Rough figures, taken from calculations and perturbed at random

- cubic Y2O3, hydrogen at an interstitial site adjacent to germanium on the yttrium site (H_i–Ge_Y): approximate HSE binding energy for EF at midgap (energy cost of separating the pair) 0.59 eV
- YOF in R-3m, diffusion of interstitial antimony, rhombohedral, q = -1: approximate HSE (remark: In r2SCAN the search met a form with two or more host atoms on other elements' sites, 1.8 eV under the path's top) barrier to migration along the (0 0 1) plane 1.64 eV
- TaC in Fm-3m, tantalum-vacancy-assisted migration of tantalum-site silicon, rock-salt: approximate r²SCAN (remark: The lowest form has the vacancy as far from the guest as the definition allows, so they may repel, and be kept together only by the definition) E_mig for 3D diffusion 4.49 eV
- BN in P63/mmc, diffusion of interstitial silver, hexagonal, q = 0, unpaired electrons: 1: approximate HSE barrier to migration along the (0 0 1) plane 0.35 eV